1. amorphous SiO2–K2O–Bi2O3–B2O3 (61.1 mol% SiO2, 16 mol% K2O, 15.3 mol% Bi2O3, 7.6 mol% B2O3): ML-r²SCAN (remark: a learned potential made the glass) zero-frequency dielectric constant 8.2
2. amorphous Ga39Zr39Ti22 oxide: ML-r²SCAN (remark: a learned potential made the glass) zero-frequency dielectric constant 19.2
3. amorphous Si50Al42Sr8 oxide: ML-r²SCAN (remark: a learned potential made the glass) zero-frequency dielectric constant 6.01
4. amorphous Nb2O5–GeO2 (36.1 mol% Nb2O5, 63.9 mol% GeO2): ML-r²SCAN (remark: a learned potential made the glass) zero-frequency dielectric constant 12.0
5. amorphous Se78Ti22: ML-r²SCAN (remark: a learned potential made the glass) zero-frequency dielectric constant 14.7
6. amorphous In35Ge36Sn29 oxide: ML-r²SCAN (remark: a learned potential made the glass) zero-frequency dielectric constant 12.9
7. amorphous HfO2-ZrO2-TiO2 (molar ratio 46:35:19): ML-r²SCAN (remark: a learned potential made the glass) zero-frequency dielectric constant 22.3
8. amorphous B51N31C18 at 2.816 g/cm³: ML-r²SCAN (remark: a learned potential made the glass) zero-frequency dielectric constant 10.0
9. amorphous Si0.52B0.27Zr0.21O1.27N0.4: ML-r²SCAN (remark: a learned potential made the glass) zero-frequency dielectric constant 7.29
10. amorphous B30N27H10Si33 at 2.786 g/cm³: ML-r²SCAN (remark: a learned potential made the glass) zero-frequency dielectric constant 14.1
11. amorphous Ta2O5-TiO2 (molar ratio 68.1:31.9): ML-r²SCAN (remark: a learned potential made the glass) zero-frequency dielectric constant 20.7
12. amorphous Al2O3-Na2O (molar ratio 83:17): ML-r²SCAN (remark: a learned potential made the glass) zero-frequency dielectric constant 8.0
13. amorphous Al0.87Ti0.07Hf0.06O0.6N0.65: ML-r²SCAN (remark: a learned potential made the glass) zero-frequency dielectric constant 11.5
14. amorphous HfO2–BaO–MgO (45 mol% HfO2, 36 mol% BaO, 19 mol% MgO): ML-r²SCAN (remark: a learned potential made the glass) zero-frequency dielectric constant 15.2
15. amorphous Se49Hf38Mg13 oxide: ML-r²SCAN (remark: a learned potential made the glass) zero-frequency dielectric constant 11.1
16. amorphous Sn67Ga28Nb5 oxide: ML-r²SCAN (remark: a learned potential made the glass) zero-frequency dielectric constant 14.2